Estimates for ideal, clean interfaces

ML-estimated r2SCAN+rVV10 gives Fddd TiGe2(111) on R-3 Pd20Te7(01-12) a work per unit area to separate the interface into two free surfaces of 2.21 J m-2.

ML-estimated r2SCAN+rVV10 gives Cu(111) on MoB2(01−12) (rhombohedral MoB2 structure) (remark: this method has passed no lab check, and failed one on pairs that react) a reversible work per unit area to separate the interface into two free surfaces of 3.23 J m-2.

ML-estimated r2SCAN+rVV10 gives P213 PtAl(110) on P4mm BaTiO3(110) (remark: this method failed a lab check: work of separation) a work per unit area to separate the interface into two free surfaces of 1.7 J m-2.

ML-estimated r2SCAN+rVV10 predicts that CuAu(101)/Mo<sub>2</sub>C(101) (remark: this method has passed no lab check, and failed one on pairs that react) has a reversible work per unit area to separate the interface into two free surfaces of 2.91 J m-2.

ML-estimated r2SCAN+rVV10 gives Pm-3m YPt<sub>3</sub>(110) grown on Fd-3m MgAl<sub>2</sub>O<sub>4</sub>(110) (remark: this method failed a lab check: work of separation) a work per unit area to separate the interface into two free surfaces of 1.8 J m-2.

ML-estimated r2SCAN+rVV10 predicts that R-3m Ba<sub>3</sub>Nb<sub>2</sub>O<sub>8</sub>(01-12) grown on Pnma Mg<sub>2</sub>SiO<sub>4</sub>(100) has a work per unit area to separate the interface into two free surfaces of 1.05 J m-2.

ML-estimated r2SCAN+rVV10 gives CoAl(110)/B-terminated NbB<sub>2</sub>(0001) (remark: this method has passed no lab check, and failed one on pairs that react) a reversible work per unit area to separate the interface into two free surfaces of 4.02 J m-2.

ML-estimated r2SCAN+rVV10 predicts that P6<sub>3</sub>/mmc Tb(0001) grown on P6<sub>3</sub>/mcm Ti<sub>5</sub>Si<sub>3</sub>(0001) has a work per unit area to separate the interface into two free surfaces of 2.92 J m-2.

ML-estimated r2SCAN+rVV10 predicts that Mg(0001) on SrF2(110) (fluorite structure) (remark: this method failed a lab check: a work of adhesion's change between two substrates) has a reversible work per unit area to separate the interface into two free surfaces of 0.41 J m-2.

ML-estimated r2SCAN+rVV10 gives I-42d AgAlSe<sub>2</sub>(101) grown on Pa-3 RuTe<sub>2</sub>(110) a work per unit area to separate the interface into two free surfaces of 0.7 J m-2.

ML-estimated r2SCAN+rVV10 predicts that Fm-3m ScSb(100) grown on I4/mcm Pt<sub>3</sub>Ge(211) has a work per unit area to separate the interface into two free surfaces of 2.17 J m-2.

ML-estimated r2SCAN+rVV10 gives Fm-3m Fe3Al(100) on C2/m Ni3Sn4(001) a work per unit area to separate the interface into two free surfaces of 3.72 J m-2.

ML-estimated r2SCAN+rVV10 gives Pm-3n V3Sb(110) on Fm-3m HfN(100) a work per unit area to separate the interface into two free surfaces of 4.2 J m-2.

ML-estimated r2SCAN+rVV10 predicts that P6<sub>3</sub>/mmc Mg(0001) grown on Fm-3m InTe(111) has a work per unit area to separate the interface into two free surfaces of 0.98 J m-2.

ML-estimated r2SCAN+rVV10 gives Al(001)/V<sub>2</sub>O<sub>5</sub>(001) (remark: this method failed a lab check: a work of adhesion's change between two substrates) a reversible work per unit area to separate the interface into two free surfaces of 2.21 J m-2.

ML-estimated r2SCAN+rVV10 gives I4/mcm Zr2Ni(211) on Pm-3m VRh3(100) a work per unit area to separate the interface into two free surfaces of 4.92 J m-2.